Task: estimate the ML-r2SCAN result for Be₃Al₁₀ (space group P6₃/mmc, No. 194).
Answer: elastic modulus c13 58 GPa